Properties predicted by machine learning for possibly hypothetical materials (not first-principles results).

With ML-r²SCAN with HSE06 band edges, we obtain for Cl on O's site in TlVO(SO4)2 (P212121) (in the growth that favours it most) (remark: further charges may be stable) a formation energy with the Fermi level at midgap of 0.8 eV. With ML-r²SCAN with HSE06 band edges, we obtain for Ni incorporated on the Se sublattice (NiSe) in Ca5SeS4 (C2/m, No. 12) (in the growth regime where the defect forms most readily) (remark: further charges may be stable) a formation energy with the Fermi level at midgap of 1.6 eV. Calculations on interstitial H in BiScO3 (C2/c) (in the growth that favours it most) with ML-r²SCAN with HSE06 band edges (remark: further charges may be stable) yield a formation energy with the Fermi level at midgap of 0.4 eV. Calculations on I incorporated on the Te sublattice (ITe) in AgZnAlTe3 (Cm, No. 8) (in the growth regime where the defect forms most readily) with ML-r²SCAN+rVV10 with HSE06 band edges (remark: further charges may be stable) yield a formation energy with the Fermi level at midgap of 1.2 eV.